A fitted model's guesses for materials that may not exist.

compound	space group	system	method	remark	result
PrZnH (170)	Cmcm	-	ML-DFT-r2SCAN	-	work function 3.2 eV
Ba6TeSe5	C2/m	-	ML-r²SCAN+rVV10	-	shear modulus 23 GPa
BaCa4Ag5	P4/mmm	-	ML-DFT-r2SCAN	-	plasma frequency 4.9 eV
CdSi2HgTe2Se2	P21/c	-	ML-r²SCAN+rVV10	-	electron effective mass 0.4 m_e
Pd5B2 on SiGe(001)	-	-	ML-r²SCAN with HSE06 band edges	this method failed a lab check	electron barrier 0.7 eV
non-crystalline Si–Ge–Y–O–N (22.8 at.% Si, 10.6 at.% Ge, 5.9 at.% Y, 30.3 at.% O and 30.3 at.% N)	-	-	ML-r²SCAN+rVV10	a learned potential made the glass	Young's modulus 132 GPa
P-3m1 SnS2(0001) on Imma SiB3(100)	-	-	ML-r²SCAN+rVV10 with HSE06 band edges	-	valence offset (film less substrate) -0.2 eV
K2H2S	I4/mmm	-	ML-DFT-r2SCAN	without LO-TO splitting	highest zone-center phonon 2234 cm-1
Na2Sn3ON2	Cm	migration of the nitrogen interstitial, ion charge: 2, path: the easiest	ML-HSE06 on a learned potential's paths	-	migration barrier 0.9 eV
film of Nb6C5 on CdZnTe2(110)	-	-	ML-r²SCAN with HSE06 band edges	this method failed a lab check	electron barrier 0.5 eV
PbNbO3	P4mm	-	ML-DFT-HSE06	-	predicted band gap 0.3 eV
AlInCu2Ag4Au12	Imm2	-	ML-DFT-r2SCAN	-	plasma frequency 6.3 eV
RbH2Cl	Pmmn	-	ML-r²SCAN+rVV10	-	hole mass 3 m_e
NdGdHo6Au2S13	Pmc21	-	ML-r²SCANh	-	static dielectric constant 18
Ca5Y5Cu5Te3Se2S10	Cmcm	-	ML-r²SCAN+rVV10	-	bulk modulus 63 GPa
VFeSb(110) contacted by TmIn3(111)	-	-	ML-r²SCAN+rVV10 with HSE06 band edges	this method failed a lab check; 4f levels left out	electron barrier 0.6 eV